Estimates for ideal, clean interfaces

WSi2 (001) covered by CuAu (101); ML-estimated r²SCAN+rVV10 (remark: this method has passed no lab check, and failed one on pairs that react); interfacial cleavage energy: 2.78 J/m2
orthorhombic PbBr2 (100)/hexagonal AlN (10-10) stack; ML-estimated r²SCAN+rVV10; work of separation (WoS): 0.71 J/m2
Pnma Ni2Si(001) on Fm-3m Cu(110); ML-estimated r²SCAN+rVV10; work of separation (WoS): 4.2 J/m2
cubic LaB6 (111)/trigonal PtSe2 (0001) stack; ML-estimated r²SCAN+rVV10; work of separation (WoS): 0.66 J/m2
P21/c Ca3WO6(001) on Pm-3m Na3OCl(100); ML-estimated r²SCAN+rVV10; work of separation (WoS): 1.15 J/m2
Os(0001) on LaOBr(001) (matlockite structure); ML-estimated r²SCAN+rVV10 (remark: this method failed a lab check: a work of adhesion's change between two substrates); interfacial cleavage energy: 0.58 J/m2
pyrite-type PdAs2 (110)/monoclinic As2Se3 (010) stack; ML-estimated r²SCAN+rVV10 (remark: this method failed a lab check: work of separation); work of separation (WoS): 0.53 J/m2
γ′-Cu3Al (021)/tetragonal AcOBr (001) stack; ML-estimated r²SCAN+rVV10 (remark: this method failed a lab check: work of separation); work of separation (WoS): 0.31 J/m2
tetragonal Hf2Ge (101)/hexagonal BN (0001) stack; ML-estimated r²SCAN+rVV10 (remark: this method failed a lab check: work of separation); work of separation (WoS): 0.38 J/m2
Al-ended Ti2AlN (0001) covered by Ir (111); ML-estimated r²SCAN+rVV10 (remark: this method has passed no lab check, and failed one on pairs that react); interfacial cleavage energy: 4.81 J/m2
cubic SrPd2 (100)/cubic ThN (100) stack; ML-estimated r²SCAN+rVV10; work of separation (WoS): 2.14 J/m2
rhombohedral GeTe (11-20)/hexagonal Na3As (10-10) stack; ML-estimated r²SCAN+rVV10; work of separation (WoS): 0.62 J/m2
rock-salt HoS (100)/cubic Yb (111) stack; ML-estimated r²SCAN+rVV10; work of separation (WoS): 1.27 J/m2
cubic SrO (100)/rhombohedral GeSb2Te4 (0001) stack; ML-estimated r²SCAN+rVV10; work of separation (WoS): 0.37 J/m2
cubic ScAl3 (100)/hexagonal WC (11-20) stack; ML-estimated r²SCAN+rVV10; work of separation (WoS): 3.53 J/m2
tetragonal K2MgH4 (001)/cubic KCl (100) stack; ML-estimated r²SCAN+rVV10; work of separation (WoS): 0.17 J/m2
fcc Au (111)/cubic V3Sn (100) stack; ML-estimated r²SCAN+rVV10; work of separation (WoS): 2.92 J/m2
P4mm BaTiO3(110) on Pbam PbZrO3(001); ML-estimated r²SCAN+rVV10; work of separation (WoS): 1.27 J/m2
Ca-ended CaTiO3 (010) covered by Mg (0001); ML-estimated r²SCAN+rVV10 (remark: this method failed a lab check: a work of adhesion's change between two substrates); interfacial cleavage energy: 0.74 J/m2
hexagonal Mg (10-10)/B2 ErMg (110) stack; ML-estimated r²SCAN+rVV10; work of separation (WoS): 1.74 J/m2
monoclinic NbSb2 (10-1)/hcp Os (0001) stack; ML-estimated r²SCAN+rVV10; work of separation (WoS): 2.6 J/m2
Cmmm Ta5B6(010) on P21/c HfO2(11-1); ML-estimated r²SCAN+rVV10 (remark: this method failed a lab check: work of separation); work of separation (WoS): 1.85 J/m2
Pbcn W2C(010) on C2/m TaSb2(001); ML-estimated r²SCAN+rVV10; work of separation (WoS): 4.55 J/m2
P42/mnm RuO2(101) on P-4m2 Ga2AsP(001) [zincblende (100)]; ML-estimated r²SCAN+rVV10 (remark: this method failed a lab check: work of separation); work of separation (WoS): 1.04 J/m2
cubic HfRu (110)/fcc Au (100) stack; ML-estimated r²SCAN+rVV10; work of separation (WoS): 3.69 J/m2
orthorhombic YGe3 (010)/antifluorite Li2O (111) stack; ML-estimated r²SCAN+rVV10 (remark: this method failed a lab check: work of separation); work of separation (WoS): 0.83 J/m2
rock-salt MgO (100)/cubic Mg2Ge (110) stack; ML-estimated r²SCAN+rVV10; work of separation (WoS): 0.52 J/m2
PbFCl-type LaSF (001)/cubic RbI (100) stack; ML-estimated r²SCAN+rVV10; work of separation (WoS): 0.21 J/m2
P63/mmc Os(0001) on Pnma ScAlO3(100); ML-estimated r²SCAN+rVV10 (remark: this method failed a lab check: work of separation); work of separation (WoS): 1.68 J/m2
L10 NbIr (110)/cubic Ge (111) stack; ML-estimated r²SCAN+rVV10 (remark: this method failed a lab check: work of separation); work of separation (WoS): 3.2 J/m2
B2 YAg (110)/cubic BaSnO3 (100) stack; ML-estimated r²SCAN+rVV10 (remark: this method failed a lab check: work of separation); work of separation (WoS): 3.39 J/m2
Fm-3m YSb(100) on Fm-3m ThP(100); ML-estimated r²SCAN+rVV10; work of separation (WoS): 0.76 J/m2